Estimated by a model fitted to DFT

1. 4H-silicon carbide (P6_3mc), (O_Si–Be_Si) defect complex: ML-estimated HSE06 pair binding energy for Fermi level at the valence band maximum (positive if bound) 1.22 eV
2. polar orthorhombic hafnium oxide, vacancy-mediated bromine diffusion on the oxygen sublattice, charge state +3: estimated r²SCAN migration barrier 1.8 eV